Machine-learning estimates, not calculations

[ML-r²SCAN+rVV10] P-6m2 WC(11-20) on Fm-3m BaF2(111) (remark: this method failed a lab check: work of separation): work of separation = 0.85 J/m²
[ML-r²SCAN+rVV10] LaRu2(100) (Fd-3m)/Mo(111) (Im-3m) interface: work of separation = 4.43 J/m²
[ML-r²SCAN+rVV10] Ni2Si(100) (Pnma)/BeTe(100) (F-43m) interface (remark: this method failed a lab check: work of separation): work of separation = 1.97 J/m²
[ML-r²SCAN+rVV10] Cmcm NaAlF4(010) on P21/c Mg3P2O8(011): work of separation = 0.48 J/m²
[ML-r²SCAN+rVV10] Fm-3m InTe(111) on I4/mmm VNi3(112): work of separation = 2.16 J/m²
[ML-r²SCAN+rVV10] TaN(11-20) (P-62m)/FeNi3(110) (Pm-3m) interface: work of separation = 2.94 J/m²
[ML-r²SCAN+rVV10] V3B4(001) (Immm)/WSi2(110) (I4/mmm) interface: work of separation = 4.63 J/m²
[ML-r²SCAN+rVV10] P4/nmm ZrSiS(001) on Pm-3m Ni3Si(110): work of separation = 2.33 J/m²
[ML-r²SCAN+rVV10] TiRu(100) (Pm-3m)/SnSe(100) (Pnma) interface (remark: this method failed a lab check: work of separation): work of separation = 2.43 J/m²
[ML-r²SCAN+rVV10] BaTiO3(100) (Amm2)/Mg3NF3(100) (Pm-3m) interface: work of separation = 3.04 J/m²
[ML-r²SCAN+rVV10] NiMnSb(111) (F-43m)/BaSnF6(11-20) (R-3) interface (remark: this method failed a lab check: work of separation): work of separation = 1.45 J/m²
[ML-r²SCAN+rVV10] Cmcm SrSn(010) on Cmce Ga(001): work of separation = 1.11 J/m²
[ML-r²SCAN+rVV10] P21/m Pt6Si5(001) on P4/mmm FePt(101): work of separation = 3.81 J/m²
[ML-r²SCAN+rVV10] Zn(10-10) (P6_3/mmc)/Ca2Si(001) (Pnma) interface (remark: this method failed a lab check: work of separation): work of separation = 1.42 J/m²
[ML-r²SCAN+rVV10] TiSb2(101) (I4/mcm)/MnIr(112) (P4/mmm) interface: work of separation = 2.92 J/m²
[ML-r²SCAN+rVV10] TiS3(101) (P2_1/m)/Sr3P2O8(01-15) (R-3m) interface: work of separation = 0.45 J/m²
[ML-r²SCAN+rVV10] Pm-3m YPt3(100) on Fd-3m SrPd2(111): work of separation = 2.75 J/m²
[ML-r²SCAN+rVV10] Ni2Si(100) (Pnma)/Tm2O2S(01-11) (P-3m1) interface (remark: this method failed a lab check: work of separation): work of separation = 1.8 J/m²
[ML-r²SCAN+rVV10] DyH2(111) (Fm-3m)/Y3TaO7(110) (C222_1) interface (remark: this method failed a lab check: work of separation): work of separation = 1.85 J/m²
[ML-r²SCAN+rVV10] TaRu(101) (P4/mmm)/TaNi3(100) (Pmmn) interface: work of separation = 5.05 J/m²
[ML-r²SCAN+rVV10] LaGa2(0001) (P6/mmm)/ScNi2(111) (Fd-3m) interface: work of separation = 3.4 J/m²
[ML-r²SCAN+rVV10] Nb5Te4(110) (I4/m)/Ge2Sb2Te5(0001) (P-3m1) interface (remark: this method failed a lab check: work of separation): work of separation = 0.31 J/m²
[ML-r²SCAN+rVV10] CuAlS2(110) (I-42d)/Cu2GeS3(010) (Cc) interface: work of separation = 1.45 J/m²
[ML-r²SCAN+rVV10] Hf5Te4(100) (I4/m)/TaRuSb(110) (F-43m) interface (remark: this method failed a lab check: work of separation): work of separation = 1.99 J/m²